These calculated values have been blurred a little, so none is exact.

The short answer is that the approximate PBE0 association energy (isolated defects minus complex) for C_{O}^{-1} + Si_{Al}^{+1} -> (C_{O}-Si_{Al})^{0} for a defect pair of a Si dopant on an Al site and a C dopant on an O site in sapphire (aluminum(III) oxide) is 1.4 eV.
System: a defect pair of a Zr dopant on an Al site and a Zr dopant on an Al site in α-aluminum(III) oxide; functional: approximate r²SCAN; association energy (isolated defects minus complex) for Zr_{Al}^{+1} + Zr_{Al}^{+1} -> (Zr_{Al}-Zr_{Al})^{+2}: about -0.7 eV.
The association energy (isolated defects minus complex) for La_{Zr}^{-1} + W_{Hf}^{-6} -> (La_{Zr}-W_{Hf})^{-7} that approximate HSE06 assigns to a defect pair of a W dopant on a Hf site and a La dopant on a Zr site in ordered Hf0.5Zr0.5O2 (Pc, an ordered alloy) (remark: La_Zr–W_Hf(-7) may not be converged; some electrons of La_Zr–W_Hf(-7) may be the host's own; the host may rearrange around La_Zr–W_Hf(-7); some electrons of W_Hf(-6) may be the host's own; W_Hf(-6) may not be converged; the host may rearrange around W_Hf(-6)) is about 0.0 eV.
The predicted association energy (isolated defects minus complex) for N_{O}^{0} + V_{Al}^{0} -> (N_{O}-V_{Al})^{0} for a defect pair of the Al vacancy and a N dopant on an O site in α-aluminum(III) oxide (remark: N_O–v_Al can rearrange into a lower defect; v_Al can rearrange into a lower defect), using approximate PBE0, is about 3.94 eV.
If you need the association energy (isolated defects minus complex) for Zr_{La}^{+1} + H_{i}^{+1} -> (Zr_{La}-H_{i})^{+2} for a defect pair of an interstitial H atom and a Zr dopant on a La site in hexagonal lanthanum sesquioxide (P-3m1), approximate PBE0 gives about 0.49 eV.
Modelling a defect pair of antisite Si on the Hf sublattice and a P dopant on a Si site in zircon-type hafnium(IV) silicate with approximate r²SCAN, one finds that the association energy (isolated defects minus complex) for P_{Si}^{+1} + Si_{Hf}^{-2} -> (P_{Si}-Si_{Hf})^{-1} is 1.13 eV.
Approximate PBE0 predicts the association energy (isolated defects minus complex) for B_{N}^{-2} + Mg_{B}^{-1} -> (B_{N}-Mg_{B})^{-3} for a defect pair of a Mg dopant on a B site and antisite B on the N sublattice in hexagonal boron nitride (remark: B_N–Mg_B(-3) has rearranged away from the named sites; B_N–Mg_B(-3) may not be converged) to be 0.5 eV.
The approximate HSE06 result for the association energy (isolated defects minus complex) for Al_{Y}^{+1} + O_{i}^{+1} -> (Al_{Y}-O_{i})^{+2} of a defect pair of a native O interstitial and an Al dopant on an Y site in cubic yttrium sesquioxide is 1.0 eV.
The short answer is that the approximate HSE06 association energy (isolated defects minus complex) for Fermi level at the host's own trapped hole's level for a defect pair of an interstitial H atom and a Sc dopant on a Hf site in monoclinic hafnium(IV) oxide (P2_1/c) (remark: the host may rearrange around Sc_Hf(+1)) is about -0.31 eV.
For reference, the approximate HSE06 association energy (isolated defects minus complex) for Ga_{Al}^{-1} + H_{i}^{-1} -> (Ga_{Al}-H_{i})^{-2} for a defect pair of an interstitial H atom and a Ga dopant on an Al site in α-aluminum(III) oxide (remark: some electrons of Ga_Al–H_i(-2) may be the host's own) is about 0.2 eV.
The association energy (isolated defects minus complex) for n-type limit, EF = Ec that approximate HSE06 assigns to a defect pair of substitutional Zn and substitutional Bi in diamond cubic elemental silicon is about 0.99 eV.
Going by approximate r²SCAN, the association energy (isolated defects minus complex) for Al_{Si}^{-1} + Al_{Si}^{-1} -> (Al_{Si}-Al_{Si})^{-2} for Al on Si's site next to Al on Si's site in 3C-SiC (F-43m) should be about -0.38 eV.
The approximate HSE06 value of the association energy (isolated defects minus complex) for Au_{Si}^{-1} + Sb_{Si}^{+1} -> (Au_{Si}-Sb_{Si})^{0} for Au on Si's site next to Sb on Si's site in diamond cubic Si (Fd-3m) is about 0.5 eV.
Estimated association energy (isolated defects minus complex) for Al_{Hf}^{0} + Li_{i}^{+1} -> (Al_{Hf}-Li_{i})^{+1} for a defect pair of an interstitial Li atom and an Al dopant on a Hf site in monoclinic hafnium(IV) oxide (P2_1/c) (approximate PBE0): 0.7 eV.
Question: For a defect pair of an In dopant on a Ga site and a Fe dopant on a Ga site in wurtzite gallium mononitride, what is the association energy (isolated defects minus complex) for n-type limit, EF = Ec in approximate HSE06? Answer: 0.28 eV.
For a defect pair of a Ca dopant on an Al site and a B dopant on an Al site in wurtzite aluminium nitride (P6_3mc), we find the approximate PBE0 association energy (isolated defects minus complex) for B_{Al}^{0} + Ca_{Al}^{-1} -> (B_{Al}-Ca_{Al})^{-1} to be about 0.23 eV.
Approximate r²SCAN association energy (isolated defects minus complex) for Sc_{Hf}^{0} + Sr_{Hf}^{+2} -> (Sc_{Hf}-Sr_{Hf})^{+2} for Sc on Hf's site next to Sr on Hf's site in HfO2 (Pca21) (remark: the host may rearrange around Sc_Hf–Sr_Hf(+2); the host may rearrange around Sr_Hf(+2)): 0.40 eV.
